This document contains no calculations or measurements, only machine-learned estimates of what each named method would give. Some random noise has been added.

For the relaxed work of separation for the RuAl(110)/YF3(001) (β-YF3 structure) interface after the addition of 11.5 atoms/nm² of H (remark: this method failed a lab check: a work of adhesion's change between two substrates), the ML-estimated r2SCAN+rVV10 value is 0.5 J/m².
ML-estimated r2SCAN+rVV10 predicts the relaxed separation work (lower of the values for leaving the impurity on the film or on the substrate) for Bi(0001) on VC(001) (rock salt structure) with 1.1e15 atoms/cm² of Mn between them (remark: this method has passed no lab check, and failed one on pairs that react) to be 2.4 J/m2.
We consider the CoAl(110)/Hf-ended HfB2(0001) (aluminium diboride structure) interface with H at 7.1 atoms per nm² (remark: not checked against measurements), for which the ML-estimated r2SCAN work of separation (relaxed, with the impurity staying on whichever surface gives the lower energy) is 3.00 J/m2.
The ML-estimated r2SCAN value of the work of adhesion (energy per area to part the interface into relaxed surfaces, leaving the impurity where the energy is lower) for the Cr(110)/rock salt-type TiN(110) interface with 6.6 atoms/nm² of Zr (remark: not checked against measurements) is 3.4 J/m2.
Result for the Au(111)/Co-ended CoSi(111) (FeSi structure) boundary decorated with 11.1 N atoms per square nanometre (remark: not checked against measurements), ML-estimated r2SCAN level, relaxed work of separation: 0.8 J/m².
The ML-estimated r2SCAN data give the separation energy per unit area (after relaxation, impurity kept on the side that minimizes the energy) for W2C(101) (ζ-Fe2N structure) coated with Ag(111), with 8.2 C atoms per square nanometre at the boundary (remark: not checked against measurements) as 1.3 J/m2.
Entry for the TiAl(101)/ZrO2(210) (polar orthorhombic hafnia structure) stack with H at a coverage of 0.56 ML between the layers (remark: this method failed a lab check: a work of adhesion's change between two substrates): ML-estimated r2SCAN+rVV10 work of separation (relaxed, with the impurity staying on whichever surface gives the lower energy) = about 1.15 J/m².
Evaluating the impurity-modified work of separation for the Ni(001)/PdCoO2(01-12) (delafossite structure) boundary decorated with 9.4e14 atoms/cm² of O (remark: not checked against measurements) with ML-estimated r2SCAN gives 1.23 J/m².
When an interface holding 11.9 atoms/nm² of O between In(101) and TiO2-ended SrTiO3(001) (cubic perovskite structure) (remark: this method failed a lab check: a work of adhesion's change between two substrates) is treated with ML-estimated r2SCAN+rVV10, the work of separation (relaxed separated slabs minus the joined interface, per unit area, with the impurity on its preferred side) is 1.79 J/m2.
Based on ML-estimated r2SCAN+rVV10, the work of separation for Ir(111) in contact with rhombohedral MoB2-type MoB2(10-14) across an interface containing B at a coverage of 0.17 ML (remark: this method has passed no lab check, and failed one on pairs that react) is estimated at 4.42 J/m2.
